crystal & space group & system & theory & result \\
\hline
YTaRh & Imma & - & ML-r2SCAN meta-GGA & mean interband ε2 from 800 to 2500 nm 36 \\
Mn2P2S7 & C2/m & (11-2) surface & ML-r2SCAN+U & filled surface states above valence top 0.20 eV \\